{"compound": "W3Nb/amorphous ZrO2 stack", "method": "ML-r2SCAN", "remark": "a learned potential made the glass", "unrelaxed work of separation [J/m²]": 3.28}
{"compound": "Tc3Ru/amorphous HfO2 stack", "method": "ML-r2SCAN", "remark": "a learned potential made the glass", "unrelaxed work of separation [J/m²]": 2.47}
{"compound": "crystalline Zr3Mo/amorphous SiO2 stack", "method": "ML-r2SCAN", "remark": "a learned potential made the glass", "unrelaxed work of separation [J/m²]": 3.18}
{"compound": "crystalline W3TlC4 on amorphous ZrO2 with 2 O/nm² between them", "method": "ML-r2SCAN", "remark": "a learned potential made the glass", "unrelaxed work of separation [J/m²]": 2.44}
{"compound": "Ir3Ru on amorphous HfSiO4", "method": "ML-r2SCAN", "remark": "a learned potential made the glass", "unrelaxed work of separation [J/m²]": 0.98}
{"compound": "AlNb/amorphous HfO2 stack", "method": "ML-r2SCAN", "remark": "a learned potential made the glass", "unrelaxed work of separation [J/m²]": 2.15}
{"compound": "largely disordered AlCa/amorphous ZrO2 stack", "method": "ML-r2SCAN", "remark": "a learned potential made the glass", "unrelaxed work of separation [J/m²]": 3.15}
{"compound": "Fe3Ir/amorphous SiO2 stack", "method": "ML-r2SCAN", "remark": "a learned potential made the glass", "unrelaxed work of separation [J/m²]": 1.38}
{"compound": "CoIr/amorphous ZrO2 stack", "method": "ML-r2SCAN", "remark": "a learned potential made the glass", "unrelaxed work of separation [J/m²]": 2.13}
{"compound": "largely disordered Sc3W on amorphous Al2O3", "method": "ML-r2SCAN", "remark": "a learned potential made the glass", "unrelaxed work of separation [J/m²]": 4.63}
{"compound": "Hf3Cr/amorphous HfSiO4 stack, interfacial oxygen 7 nm⁻²", "method": "ML-r2SCAN", "remark": "a learned potential made the glass", "unrelaxed work of separation [J/m²]": 2.18}
{"compound": "Bi3Cu/amorphous Al2O3 stack", "method": "ML-r2SCAN", "remark": "a learned potential made the glass", "unrelaxed work of separation [J/m²]": 0.18}
{"compound": "crystalline Ta/amorphous HfSiO4 stack", "method": "ML-r2SCAN", "remark": "a learned potential made the glass", "unrelaxed work of separation [J/m²]": 2.56}
{"compound": "crystalline V3Ta/amorphous HfO2 stack", "method": "ML-r2SCAN", "remark": "a learned potential made the glass", "unrelaxed work of separation [J/m²]": 3.71}
{"compound": "CoPd/amorphous ZrO2 stack", "method": "ML-r2SCAN", "remark": "a learned potential made the glass", "unrelaxed work of separation [J/m²]": 1.35}
{"compound": "crystalline W3MnC4/amorphous Al2O3 stack", "method": "ML-r2SCAN", "remark": "a learned potential made the glass", "unrelaxed work of separation [J/m²]": 1.05}